According to ML-r2SCAN+rVV10, Fe(110) on Mo-ended MoC(0001) (tungsten carbide structure) (remark: this method failed a lab check) has a work of separation of 4.98 J/m².
At the ML-r2SCAN+rVV10 level, TiN(001) on TiC(001) (rock salt structure) (remark: this method failed a lab check) shows a work of separation of 1.51 J/m².
According to ML-r2SCAN+rVV10, Rh(111) on MgTiO3(10−14) (ilmenite structure) (remark: this method failed a lab check) has a work of separation of 1.26 J/m².
According to ML-r2SCAN+rVV10, W(110)/TiSi2(001) (C54 type) (remark: this method failed a lab check) has a work of separation of 4.81 J/m².
At the ML-r2SCAN+rVV10 level, Ni(001) on Si2N2O(110) (sinoite structure) (remark: this method failed a lab check) shows a work of separation of 2.31 J/m².
At the ML-r2SCAN+rVV10 level, K(110)/scheelite-structured SrMoO4(001) (remark: this method failed a lab check) shows a work of separation of 0.46 J/m².
According to ML-r2SCAN+rVV10, Pt(111)/calcium hexaboride-structured YB6(111) (remark: this method failed a lab check) has a work of separation of 3.37 J/m².
According to ML-r2SCAN+rVV10, Sb(0001)/Hf-terminated aluminium diboride-structured HfB2(0001) (remark: this method failed a lab check) has a work of separation of 1.97 J/m².
According to ML-r2SCAN+rVV10, Zn(0001)/Al2O3(100) (β-gallia type) (remark: this method failed a lab check) has a work of separation of 0.40 J/m².
According to ML-r2SCAN+rVV10, Fe(110)/SiC(11−20) (4H type) (remark: this method failed a lab check) has a work of separation of 3.51 J/m².
According to ML-r2SCAN+rVV10, Co(0001)/rock salt-structured ScN(001) (remark: this method failed a lab check) has a work of separation of 1.87 J/m².
According to ML-r2SCAN+rVV10, Ga(010) on HfO2(101) (tetragonal zirconia structure) (remark: this method failed a lab check) has a work of separation of 0.75 J/m².
According to ML-r2SCAN+rVV10, In(101) on LaScO3(001) (orthorhombic perovskite structure) (remark: this method failed a lab check) has a work of separation of 0.75 J/m².
According to ML-r2SCAN+rVV10, TiAl(101)/TiSi2(010) (C54 type) (remark: this method failed a lab check) has a work of separation of 3.40 J/m².
According to ML-r2SCAN+rVV10, Zn(0001)/B-type pentoxide-structured Nb2O5(100) (remark: this method failed a lab check) has a work of separation of 0.53 J/m².
At the ML-r2SCAN+rVV10 level, Os(0001) on PtCoO2(11−20) (delafossite structure) (remark: this method failed a lab check) shows a work of separation of 3.03 J/m².
At the ML-r2SCAN+rVV10 level, RuAl(110)/Sc-terminated aluminium diboride-structured ScB2(11−21) (remark: this method failed a lab check) shows a work of separation of 2.83 J/m².
According to ML-r2SCAN+rVV10, Pb(001)/TiO2(110) (brookite type) (remark: this method failed a lab check) has a work of separation of 0.50 J/m².
According to ML-r2SCAN+rVV10, Ti(0001)/TiO2(110) (brookite type) (remark: this method failed a lab check) has a work of separation of 3.31 J/m².
At the ML-r2SCAN+rVV10 level, Ag(001) on ZrC(110) (rock salt structure) (remark: this method failed a lab check) shows a work of separation of 2.39 J/m².
According to ML-r2SCAN+rVV10, Ni(001)/rock salt-structured NbC(110) (remark: this method failed a lab check) has a work of separation of 4.54 J/m².
According to ML-r2SCAN+rVV10, W(110) on IrO2(101) (rutile structure) (remark: this method failed a lab check) has a work of separation of 4.66 J/m².
At the ML-r2SCAN+rVV10 level, Sn(100)/fluorite-structured PbF2(111) (remark: this method failed a lab check) shows a work of separation of 0.38 J/m².
At the ML-r2SCAN+rVV10 level, Os(0001)/M′-fergusonite-structured YTaO4(−111) (remark: this method failed a lab check) shows a work of separation of 1.30 J/m².
At the ML-r2SCAN+rVV10 level, Rh(001)/Ta-terminated TaN(10−12) (tungsten carbide type) (remark: this method failed a lab check) shows a work of separation of 5.46 J/m².
At the ML-r2SCAN+rVV10 level, Sb(0001)/MnP-structured NiGe(210) (remark: this method failed a lab check) shows a work of separation of 0.95 J/m².
At the ML-r2SCAN+rVV10 level, Au(001)/rock salt-structured LiF(110) (remark: this method failed a lab check) shows a work of separation of 0.51 J/m².
According to ML-r2SCAN+rVV10, Na(110)/TiO2(110) (brookite type) (remark: this method failed a lab check) has a work of separation of 1.36 J/m².
At the ML-r2SCAN+rVV10 level, CuAu(101)/K-terminated cubic perovskite-structured KMgF3(001) (remark: this method failed a lab check) shows a work of separation of 0.33 J/m².
At the ML-r2SCAN+rVV10 level, Cd(0001)/CuAl2-structured Ta2Si(112) (remark: this method failed a lab check) shows a work of separation of 2.15 J/m².
At the ML-r2SCAN+rVV10 level, Zr(0001)/scheelite-structured SrMoO4(112) (remark: this method failed a lab check) shows a work of separation of 2.51 J/m².
According to ML-r2SCAN+rVV10, Pd(111)/TaN(11−20) (ε-TaN type) (remark: this method failed a lab check) has a work of separation of 2.60 J/m².